Ag$_{8}$Ca$_{4}$SrBa$_{3}$P$_{8}$ in P$\bar{1}$, #2; ML-r²SCAN; low-frequency dielectric constant 23.9
I41/amd Mo2N(001) on Pnma YScO3(100); ML-r2SCAN+rVV10 with HSE06 band edges (remark: this method failed a lab check); n-type Schottky barrier 2.23 eV
PdMgLiGe in P4/nmm, #129; ML-r²SCAN; r2SCAN plasma frequency 5.87 eV
a-Ge$_{24.9}$Al$_{8.1}$La$_{2.1}$O$_{65}$; an ML model of a learned potential; ρ 3.47 g/cm3
LiScTiO4 in P4122, (110) surface; ML-RPBE; N adsorption energy (RPBE) 2.28 eV
SrGeAs$_{2}$ in C2/c, #15; ML-r²SCAN; ε$_{∞}$ (r2SCAN) 10.1
Tl$_{4}$Te$_{3}$OsSe$_{7}$O$_{5}$ in P2$_{1}$/m, #11; ML-r²SCAN; low-frequency dielectric constant 25.9
SnNb$_{4}$Ta in C2/m, #12, (010) surface; ML-r²SCAN; O adsorption energy (r2SCAN) -2.84 eV
InScSr$_{2}$Se$_{5}$ in Cmc2$_{1}$, #36; ML-r²SCAN; effective hole mass 1.07 m0
GaP$_{0.125}$As$_{0.875}$/AlP heterojunction, strained to GaAs (110); ML-HSE06+SOC (remark: this method failed a lab check); conduction-band offset (AlP minus GaAs$_{0.875}$P$_{0.125}$) -0.25 eV
NiMnP in Pnma, #62, (101) surface; ML-BEEF-vdW, on RPBE's structures; BEEF-vdW hydrogen adsorption energy E$_{ads}$ -0.29 eV
I4/mmm Cs$_{2}$HgO$_{2}$(110)/Ia$\bar{3}$ Gd$_{2}$O$_{3}$(110); ML-r2SCAN+rVV10 (remark: this method failed a lab check); work of separation per unit area 0.82 J/m^2
Cu(111) on top of SrF$_{2}$(110); ML-r2SCAN+rVV10 with HSE06 band edges; n-type Schottky barrier 4.25 eV
VMnGa5 in Cmmm, (201) surface; ML-r²SCAN; surface formation energy 1.20 J/m^2
GeTe(11-20) (R3m)/RbLaS2(10-14) (R-3m) heterojunction, fit 2; ML-r2SCAN+rVV10 with HSE06 band edges; valence-band offset (GeTe minus RbLaS$_{2}$) 1.75 eV
ScFr$_{2}$Br$_{5}$ in P4/mmm, #123, (110) surface, from the bulk band edges; ML-r2SCAN+rVV10; ionization energy 5.67 eV
MoW$_{2}$Ta in Fm$\bar{3}$m, #225; ML-r²SCAN (remark: without LO-TO splitting); ω$_{max}$(Γ) 226 1/cm
Er$_{5}$Si$_{3}$/Si(111) interface, with segregated Ge; ML-r2SCAN with HSE06 band edges (remark: this method failed a lab check; 4f levels left out); n-type Schottky barrier 0.29 eV
LiTi2Zn3 in P63/mmc; ML-r²SCAN; bulk modulus B$_{0}$ 92 GPa
Ru$_{2}$AgCu$_{2}$Co$_{2}$Mg in R$\bar{3}$m, #166; ML-r²SCAN; shear modulus of elasticity 58 GPa
Al2Bi3Au3CSe7 in Cc; ML-r²SCAN (remark: without LO-TO splitting); ω$_{max}$(Γ) 810 1/cm
M′-type neodymium tantalate; ML-r²SCAN; electronic dielectric constant 4.32
PbGeS$_{4}$ in P2$_{1}$/c, #14, (10$\bar{1}$) surface; ML-r²SCAN; surface formation energy 0.11 J/m^2
Be$_{2}$ZnTe$_{3}$ in Imm2, #44, (010) surface; ML-r²SCAN; ionization energy 5.46 eV